Properties predicted by machine learning for possibly hypothetical materials

- PbCaO3 (space group P21/c), at a temperature of 300 K: ML-r²SCAN isotopically pure lattice thermal conductivity 2.8 W/mK
- AlGaN2(10-10)/FeCo2Si interface: ML-r²SCAN γ_int 3.0 J/m2
- K2MgCd2Cu2Se2S5 (space group R-3): ML-r²SCAN predicted bandgap energy 0.4 eV
- Sr2InTaO6 (space group Fm-3m): ML-r²SCAN electronic dielectric permittivity ε_el (r2SCAN meta-GGA) 4.1